Predictions of a model fitted to DFT for materials that may not exist (not first-principles results)

C11H12CoN2O4 (P-1)
functional: ML-r²SCAN+rVV10 shifted to the HSE06 gap
absorption coefficient at 589 nm from direct transitions: 0.0 per μm

MgAlV(PO$_4$)$_2$F$_2$ (P1)
functional: ML-r²SCAN+U shifted to the HSE06 gap
absorption coefficient at 589 nm from direct transitions: 0.0 per μm

CsCuInF$_6$ (P1)
functional: ML-r²SCAN shifted to the HSE06 gap
absorption coefficient at 589 nm from direct transitions: 0.0 per μm

Cd$_2$NiSnF$_8$ (Cmmm)
functional: ML-r²SCAN shifted to the HSE06 gap
absorption coefficient at 589 nm from direct transitions: 0.0 per μm

Rb$_2$NpTeSeO$_{10}$ (P-1)
functional: ML-r²SCAN shifted to the HSE06 gap
absorption coefficient at 589 nm from direct transitions: 0.0 per μm

Co3NaO7W (Fmmm)
functional: ML-r²SCAN+U shifted to the HSE06 gap
absorption coefficient at 589 nm from direct transitions: 0.1 per μm

CoScZrO$_5$ (P2$_1$/c)
functional: ML-r²SCAN+U shifted to the HSE06 gap
absorption coefficient at 589 nm from direct transitions: 0.0 per μm

Ga$_{12}$Fe$_3$Ge$_3$Te$_3$Se$_2$ (P-1)
functional: ML-r²SCAN+rVV10 shifted to the HSE06 gap
absorption coefficient at 589 nm from direct transitions: 29.1 per μm

KTlBi$_2$Se$_4$ (P-6m2)
functional: ML-r²SCAN shifted to the HSE06 gap
absorption coefficient at 589 nm from direct transitions: 10.3 per μm

U$_2$Tl$_6$Te$_9$P$_3$PbS$_3$ (P-1)
functional: ML-r²SCAN+rVV10 shifted to the HSE06 gap
absorption coefficient at 589 nm from direct transitions: 13.1 per μm

AgPu(AsO$_4$)$_2$ (P-1)
functional: ML-r²SCAN shifted to the HSE06 gap
absorption coefficient at 589 nm from direct transitions: 0.4 per μm

Sc$_2$O$_2$(TeO$_4$) (I4$_1$/acd)
functional: ML-r²SCAN shifted to the HSE06 gap
absorption coefficient at 589 nm from direct transitions: 0.0 per μm